Estimated by a model fitted to DFT

Within ML-r²SCAN+rVV10, ZrMo2(110) grown on Nb3Sn(110) is found to have a work of separation of 6.2 J m-2.
Li3P(0001) grown on SrCuAs(0001) was studied in ML-r²SCAN+rVV10, where its work of separation equals 1.2 J m-2.
Within ML-r²SCAN+rVV10, Fm-3m NbN(100) on I41/amd Mo2N(101) is found to have a work of separation of 3.7 J m-2.
Bi(0001) grown on CoPt(001) was studied in ML-r²SCAN+rVV10, where its work of separation equals 2.3 J m-2.